Formula  Theory  Interfacial energy [J/m^2]
NbGa3 on Ga2AsSb(110)  ML-r2SCAN  1.06
film of Zr6FeAl2 on InGaAs2(001)  ML-r2SCAN  -0.64
film of RuB2 on N-terminated diamond(001)  ML-r2SCAN  3.43
film of Sc on β-Ga2O3(100)  ML-r2SCAN  -6.83
film of Mo2C on InAs(001)  ML-r2SCAN  1.53
Be on β-Ga2O3(001)  ML-r2SCAN  -2.76
film of ZrC on Si(111)  ML-r2SCAN  0.77
film of Fe3Si on Si(110)  ML-r2SCAN  2.14
film of PdSn3 on InGaP2(110)  ML-r2SCAN  0.59
TiRe on O-terminated diamond(111)  ML-r2SCAN  -5.66
film of HfW2 on diamond(110)  ML-r2SCAN  3.76
film of Ti3AlC2 on BeTe(001)  ML-r2SCAN  -0.64
film of CuGa2 on diamond(110)  ML-r2SCAN  3.70
film of Ni3Ge on N-terminated diamond(110)  ML-r2SCAN  5.07
film of RhTe2 on GaSb(110)  ML-r2SCAN  0.42
NiGa on 3C-SiC(110)  ML-r2SCAN  2.01
film of VPt2 on CdS(0001)  ML-r2SCAN  1.15
film of TiN on Si(110), with Pt segregation  ML-r2SCAN  1.22
film of Nb3Ir on CdS(10-10)  ML-r2SCAN  0.59
film of LaH2 on AlN(000-1)  ML-r2SCAN  1.43
film of TaPd3 on c-BN(110)  ML-r2SCAN  3.85
Co on 3C-SiC(110)  ML-r2SCAN  2.78
film of Mg2La on AlGaSb2(001)  ML-r2SCAN  -1.00
film of ErSb on β-Ga2O3(001)  ML-r2SCAN  -2.61
film of MgEr on diamond(110)  ML-r2SCAN  2.82
film of Rh2Si on 3C-SiC(001)  ML-r2SCAN  1.39
film of Sb on In2AsP(001)  ML-r2SCAN  0.53
film of MnSi on InP(001)  ML-r2SCAN  1.86
film of WRh3 on ZnSe(001)  ML-r2SCAN  1.37
film of LaB6 on GaP(110)  ML-r2SCAN  1.34
film of ReSi on diamond(110)  ML-r2SCAN  4.02
film of Fe on Ga2AsSb(001)  ML-r2SCAN  3.33